## Sr3SiO(100) [Pnma] with a Cu3TaTe4(100) [P-43m] overlayer
ML-r2SCAN+rVV10 with HSE06 band edges results
valence-band offset (Cu3TaTe4 minus Sr3SiO): -1.33 eV